Machine-learning estimates, not calculations

[ML-r²SCAN+rVV10] VN(110)/Sb(0001) interface (remark: this method has passed no lab check, and failed one on pairs that react): interfacial work of separation = 1.26 J m-2
[ML-r²SCAN+rVV10] Cs2Se3(010)/NaBr(100) interface: interfacial work of separation = 0.23 J m-2
[ML-r²SCAN+rVV10] Pa-3 PdSb2(100) on I4/mmm Na4OI2(001) (remark: this method failed a lab check: work of separation): interfacial work of separation = 0.29 J m-2
[ML-r²SCAN+rVV10] PdTe(10-10)/CaSe(100) interface (remark: this method failed a lab check: work of separation): interfacial work of separation = 0.4 J m-2